Neural-network predictions for real and hypothetical materials (not calculations):

ML-r2SCAN run on La3N2F3 (C2/m) finished: electron polaron binding energy Ep = 169 meV
ML-r²SCAN+rVV10 and r²SCAN run on La3ErPo6 (R-3) finished: electron polaron binding energy Ep = 24 meV
ML-r2SCAN run on Ag8Al7Na2B3S20 (P-1) finished: electron polaron binding energy Ep = 34 meV
ML-r2SCAN run on K3ScO3 (P21/c) finished: electron polaron binding energy Ep = 145 meV